Values estimated by a neural network for real and hypothetical materials.

ML-r2SCAN on a learned potential's paths predicts that La migration by the vacancy mechanism in La2Au3CGe4 (P-4m2) (path: the easiest) has a migration energy of 3.04 eV.

ML-r2SCAN on a learned potential's paths gives C migration by the vacancy mechanism in Ta5Ge3C (P63/mcm) (path: the easiest) a migration energy of 2.94 eV.

ML-HSE06 on a learned potential's paths predicts that Ca vacancy (V_{Ca}) diffusion in CaGa₄O₇ (C2/c) (ion charge: 2, path: the easiest) has a migration energy of 3.45 eV.

ML-HSE06 on a learned potential's paths gives Ag migration by the vacancy mechanism in CaAg2S2 (P-3m1) (charge: 1, path: the easiest) a migration energy of 0.25 eV.

ML-HSE06 on a learned potential's paths predicts that Te vacancy (V_{Te}) diffusion in YGaTeO₆ (Pc) (ion charge: 1, path: the easiest) has a migration energy of 2.50 eV.

ML-HSE06 on a learned potential's paths gives F vacancy (V_{F}) diffusion in Sr₅Sb₃F (I4/mcm) (ion charge: -1, path: the easiest) a migration energy of 2.14 eV.

ML-r2SCAN+U on a learned potential's paths gives O vacancy (V_{O}) diffusion in SnTa₂O₆ (Pbcn) (ion charge: -2, path: the easiest) a migration energy of 1.04 eV.

ML-r2SCAN on a learned potential's paths predicts that Mg migration by the vacancy mechanism in Mg3As2 (Ia-3) (charge: 2, path: the easiest) has a migration energy of 0.69 eV.

ML-r2SCAN on a learned potential's paths predicts that Cl vacancy (V_{Cl}) diffusion in AlSn₃I₅Cl₄ (P3̄) (ion charge: -1, path: the easiest) has a migration energy of 0.56 eV.

ML-r2SCAN on a learned potential's paths gives Biᵢ migration in Bi₂Mg₄O₉ (R3̄c) (ion charge: 3, path: the easiest) a migration energy of 1.35 eV.

ML-r2SCAN on a learned potential's paths gives Ti vacancy (V_{Ti}) diffusion in ScTiCuZn (F4̄3m) (path: the easiest) a migration energy of 0.87 eV.

ML-r2SCAN+rVV10 on a learned potential's paths gives Se vacancy (V_{Se}) diffusion in B₂Se₃ (diboron triselenide) (R32) (ion charge: -2, path: the easiest) a migration energy of 1.13 eV.

ML-HSE06 on a learned potential's paths predicts that Ca vacancy (V_{Ca}) diffusion in Ruddlesden-Popper dicalcium manganate (I4₁/acd) (ion charge: 2, path: the easiest) has a migration energy of 1.48 eV.

ML-r2SCAN on a learned potential's paths predicts that O migration by the vacancy mechanism in NiRhO3 (P-1) (path: the easiest) has a migration energy of 1.46 eV.

ML-r2SCAN on a learned potential's paths predicts that Mo migration by the interstitial mechanism in SiGe3Mo3C9 (Cmmm) (path: the easiest) has a migration energy of 1.27 eV.

ML-r2SCAN+rVV10 on a learned potential's paths predicts that Rhᵢ migration in RhBi₇Sb₈ (F4̄3m) (ion charge: 3, path: the easiest) has a migration energy of 1.07 eV.

ML-r2SCAN on a learned potential's paths predicts that Pd vacancy (V_{Pd}) diffusion in Zr₈Pd₃In (P4/mmm) (path: the easiest) has a migration energy of 1.12 eV.

ML-r2SCAN+rVV10 on a learned potential's paths gives Mg vacancy (V_{Mg}) diffusion in Mg₇Be₈InS₁₆ (P4̄) (ion charge: 1, path: the easiest) a migration energy of 1.01 eV.

ML-r2SCAN+rVV10 on a learned potential's paths predicts that Cu migration by the vacancy mechanism in CuZn (Pm-3m) (path: the easiest) has a migration energy of 0.81 eV.

ML-HSE06 on a learned potential's paths predicts that Nb vacancy (V_{Nb}) diffusion in FrNiNbO₂F₄ (C2) (ion charge: 1, path: the easiest) has a migration energy of 2.31 eV.

ML-HSE06 on a learned potential's paths predicts that Mg migration by the vacancy mechanism in MgB9N (R-3m) (charge: 2, path: the easiest) has a migration energy of 1.06 eV.

ML-r2SCAN+U on a learned potential's paths gives Ba vacancy (V_{Ba}) diffusion in BaRe(PO₄)₂ (P1̄) (ion charge: 2, path: the easiest) a migration energy of 1.86 eV.

ML-HSE06 on a learned potential's paths gives Ra vacancy (V_{Ra}) diffusion in Ra₄PdO₆ (R3̄c) (ion charge: 2, path: the easiest) a migration energy of 1.24 eV.

ML-r2SCAN on a learned potential's paths predicts that Siᵢ migration in Ni₂RhSi₄ (I4/mmm) (path: the easiest) has a migration energy of 0.87 eV.

ML-r2SCAN on a learned potential's paths predicts that Rb migration by the vacancy mechanism in Rb2As2(SeO3)3F2 (Cm) (charge: 1, path: the easiest) has a migration energy of 0.62 eV.

ML-r2SCAN on a learned potential's paths gives Sn migration by the vacancy mechanism in MgRuSn4 (I4/mcm) (path: the easiest) a migration energy of 0.62 eV.

ML-r2SCAN on a learned potential's paths predicts that Zn vacancy (V_{Zn}) diffusion in Zn₃Si (Pm3̄m) (ion charge: 1, path: the easiest) has a migration energy of 0.29 eV.

ML-r2SCAN on a learned potential's paths gives Csᵢ migration in CsPt₂Si₂ (Fmmm) (path: the easiest) a migration energy of 0.43 eV.

ML-r2SCAN on a learned potential's paths predicts that Ca vacancy (V_{Ca}) diffusion in Ca₃TeO₆ (tricalcium tellurate) (Pm) (ion charge: 2, path: the easiest) has a migration energy of 1.09 eV.

ML-HSE06 on a learned potential's paths gives Ba vacancy (V_{Ba}) diffusion in Ba₈ZrGe₇O₂₄ (I4mm) (ion charge: 2, path: the easiest) a migration energy of 3.77 eV.

ML-r2SCAN on a learned potential's paths gives O vacancy (V_{O}) diffusion in Ca₃Ru₂O₇ (bilayer calcium ruthenate) (Ccce) (path: the easiest) a migration energy of 1.60 eV.

ML-HSE06 on a learned potential's paths predicts that Rbᵢ migration in RbNaPuS₃ (P2₁/m) (ion charge: 1, path: the easiest) has a migration energy of 0.28 eV.